formula  space group  method  cohesive energy per atom [eV per atom]
Fr4Mg3Be3Te8  Cm, #8  ML-r2SCAN+rVV10  3.23
NaCuMn4  I4/mcm  ML-r²SCAN  2.84
Gd2AsI2  P-3m1, #164  ML-r2SCAN+rVV10  4.56
NiPt2Au  R-3m, #166  ML-r²SCAN  4.92
Zr4Te2Se3  C2/m, #12  ML-r²SCAN  5.16
CaLa3Fe4Sn8  Imm2, #44  ML-r²SCAN  4.07
Ca3Nb6Al4Sn9H2  C2/m, #12  ML-r²SCAN  4.27
Cr9SiSn15Pt6  P4/nmm, #129  ML-r²SCAN  3.99
CaFe3  C2/m  ML-r²SCAN  3.79
Mg3IrAl2  R3m, #160  ML-r²SCAN  3.62
ZnSr(BO3)2  R-3, #148  ML-r2SCAN+rVV10  5.63
Ca3Co2Zn  R-3c, #167  ML-r²SCAN  2.85
Rb5SiAs3  Pnma, #62  ML-r2SCAN+rVV10  2.59
LaPtGa  P63/mmc, #194  ML-r²SCAN  5.27
Sr8Br3ClO4F4  I-4m2, #119  ML-r²SCAN  5.00
Fe6Ni6Ir3Pt3O34  Cmmm, #65  ML-r²SCAN  4.81
MgMn2InGe2  P-42m, #111  ML-r²SCAN  3.15
Y7Si3  P63mc, #186  ML-r²SCAN  4.91
La3ZrMoN5  Cmmm  ML-r²SCAN  6.15
Cs3NbBi2  Ibam  ML-r2SCAN+rVV10  2.64
GaBe3N3  Pm-3n, #223  ML-r²SCAN  4.78
Sr2Cu3Ge5  Ibam, #72  ML-r²SCAN  3.81
NaNdP2O7  Pnma, #62  ML-r²SCAN  5.79
Rb2GeAs2Se6  P-3  ML-r2SCAN+rVV10  3.17